1. ScCr₂ (No. 123), neutral Cr vacancy defect, μ_Cr at the Cr-rich limit: ML-DFT-r2SCAN formation energy 1.4 eV
2. C7H7NO3 (P-1), neutral O vacancy, O-rich: ML-r²SCAN+rVV10 formation energy 2.0 eV
3. Ni₂BiN (No. 63), neutral N vacancy defect, μ_N at the N-rich limit: ML-DFT-r2SCAN formation energy 0.6 eV
4. Ta₇MnV₃S₇ (No. 87), neutral S vacancy defect, μ_S at the S-rich limit: ML-DFT-r2SCAN formation energy 3.6 eV
5. Ca₂ScMn₂Cu₃O₁₂ (No. 99), neutral O vacancy defect, μ_O at the O-rich limit: ML-DFT-r2SCAN formation energy 0.5 eV
6. Y₃Ru₂Au (No. 123), neutral Au vacancy defect, μ_Au at the Au-rich limit: ML-DFT-r2SCAN formation energy 1.6 eV
7. Nb6RhPt (Pm-3), neutral Pt vacancy, Pt-rich: ML-DFT-r2SCAN formation energy 5.1 eV
8. ScNbN2 (P63/mmc), neutral N vacancy, N-rich: ML-DFT-r2SCAN formation energy 4.5 eV
9. GaNbF₆ (No. 148), neutral Nb vacancy defect, μ_Nb at the Nb-rich limit: ML-DFT-r2SCAN formation energy 12.6 eV
10. MgPdSe₂ (No. 131), neutral Pd vacancy defect, μ_Pd at the Pd-rich limit: ML-DFT-r2SCAN formation energy 2.0 eV
11. As₃Te₅ (No. 15), neutral Te vacancy defect, μ_Te at the Te-rich limit: ML-DFT-r2SCAN formation energy 0.4 eV
12. Ag₂HgSiSSe₃ (No. 8), neutral Se vacancy defect, μ_Se at the Se-rich limit: ML-r²SCAN+rVV10 formation energy 1.6 eV
13. Y3Al5O12 (Ia-3d), neutral O vacancy, O-rich: ML-DFT-HSE06 formation energy 6.8 eV
14. LiBiTe2 (R-3m), neutral Li vacancy, Li-rich: ML-r²SCAN+rVV10 formation energy 2.1 eV
15. CoNi₃Si₄ (No. 11), neutral Co vacancy defect, μ_Co at the Co-rich limit: ML-DFT-r2SCAN formation energy 2.1 eV
16. Ca₄Zr₃O₁₀ (No. 139), neutral Ca vacancy defect, μ_Ca at the Ca-rich limit: ML-DFT-r2SCAN formation energy 8.2 eV
17. TmCo₂B₂C (No. 139), neutral C vacancy defect, μ_C at the C-rich limit: ML-DFT-r2SCAN formation energy 0.7 eV
18. LiMgSb (No. 216), neutral Li vacancy defect, μ_Li at the Li-rich limit: ML-r²SCAN+rVV10 formation energy 1.7 eV
19. CuSeO₃ (cupric selenite) (No. 62), neutral Se vacancy defect, μ_Se at the Se-rich limit: ML-DFT-r2SCAN formation energy 4.6 eV
20. Hf₃MnC₄ (No. 166), neutral C vacancy defect, μ_C at the C-rich limit: ML-DFT-r2SCAN formation energy 0.4 eV
21. Np₂Bi₄AsRh₃Se₉ (No. 8), neutral Rh vacancy defect, μ_Rh at the Rh-rich limit: ML-DFT-r2SCAN formation energy 1.4 eV
22. VAu₄ (No. 87), neutral Au vacancy defect, μ_Au at the Au-rich limit: ML-DFT-r2SCAN formation energy 0.8 eV
23. Cu2GeTeS2 (Imm2), neutral Cu vacancy, Cu-rich: ML-r²SCAN+rVV10 formation energy 0.3 eV
24. AlCu₅Pd₂RuO₁₀ (No. 123), neutral O vacancy defect, μ_O at the O-rich limit: ML-DFT-r2SCAN formation energy 2.9 eV